Estimated by a model fitted to DFT

## P6/mmm BaAg5(11-21) on R3m NiS(10-11)
ML-estimated r2SCAN+rVV10 results
ideal work of separation (W_sep): 1.51 J/m2